Rough figures, taken from calculations and perturbed at random.

In this work, the metastable E$_c$ − ε(-3/-2) for fluorine in an interstitial position neighboring hafnium-site calcium in monoclinic HfO$_2$ (remark: Ca_Hf–F_i can rearrange into a lower defect) at the approximate hybrid DFT (HSE06) level is 3.13 eV.
Property: E$_c$ − ε(-1/0); system: an oxygen interstitial neighboring silicon-site germanium in alpha-quartz SiO$_2$ (P3$_2$21, no. 154); approximate hybrid DFT (HSE06) value: 4.5 eV.
Q: What is the approximate hybrid DFT (HSE06) segregation energy from bulk GaAs for iron sitting on aluminum or gallium sites where the AlAs layer meets the underlying GaAs(001) (impurity sheet density 1.56×10¹⁴ cm⁻²)? A: -0.10 eV.
Within the approximate hybrid DFT (HSE06) approximation, the migration energy (E$_m$) for three-dimensional transport for carbon diffusing interstitially in Te1 Zn1 (q=0) takes the value 1.1 eV.
We report the approximate DFT (r2SCAN) E$_{seg}$ (from bulk Ge) for Tl in place of Ge at the interface of GaAs on Ge(110) (1.46×10¹⁴ per cm²) as -0.15 eV.
For reference, the approximate hybrid DFT (HSE06) E$_{bind}$ (isolated defects minus complex) for neutral pair from neutral constituents for arsenic-site tellurium neighboring arsenic-site silicon in As1 Ga1 is 1.55 eV.
According to approximate dielectric-dependent hybrid+SOC, the conduction-band edge of β-Al$_{1.25}$Ga$_{0.75}$O$_3$ above that of β-Al$_{0.75}$In$_{0.25}$GaO$_3$ for a β-Al$_x$In$_{1-x}$GaO$_3$ (x = 0.75)/β-(Al$_x$Ga$_{1-x}$)$_2$O$_3$ (x = 0.625) heterostructure, strained to β-Al$_{0.75}$In$_{0.25}$GaO$_3$ (010) equals 0.60 eV.
Modelling Cu$_2$WS$_4$/HfSe$_3$ bilayer with approximate r2SCAN+rVV10 with HSE06 band edges, one finds that the conduction-band edge of Cu$_2$WS$_4$ above that of HfSe$_3$ is about 0.75 eV.
[approximate DFT (r2SCAN)] The migration energy along [0 1 0] for Ga migration by the interstitial mechanism in Al2O3 (C2/m, θ-phase, charge +1) is 0.3 eV.
Q: What is the approximate DFT (r2SCAN) segregation energy from bulk In$_{0.5}$Ga$_{0.5}$P for Mn in place of Al, Ga or In at the interface of In0.5Al0.5P on In0.5Ga0.5P(001) (1.55×10¹⁴ per cm²)? A: about 0.02 eV.
In this work, the valence-band edge of SrCaSi above that of HfS$_2$ for orthorhombic SrCaSi(001)/trigonal HfS$_2$(0001) at the approximate r2SCAN+rVV10 with HSE06 band edges level is about 1.97 eV.
For interfacial O_i in Si$_{0.5}$Ge$_{0.5}$/Si(001) (impurity sheet density 0.84×10¹⁴ cm⁻²) (remark: the alloy is an ordered stand-in), we find the approximate DFT (r2SCAN) segregation energy from bulk Si$_{0.5}$Ge$_{0.5}$ to be about 0.10 eV.
Applied to Fm-3m VH2(111) on Pnma Sr2Ge(001) (remark: this method failed a lab check: a barrier's change between two metals on one substrate), approximate r2SCAN+rVV10 with HSE06 band edges gives the Schottky barrier height for holes as 0.18 eV.
Entry for O in place of As or P at the interface of In0.5Ga0.5P on GaAs(001) (1.56×10¹⁴ per cm²): approximate hybrid DFT (HSE06) segregation energy from bulk In$_{0.5}$Ga$_{0.5}$P = 0.0 eV.
Approximate hybrid DFT (HSE06) | nitrogen in an interstitial position in 4H-SiC (P6$_3$mc, no. 186) (remark: N_i can rearrange into a lower defect) | E$_c$ − ε(+1/+2) | 2.56 eV
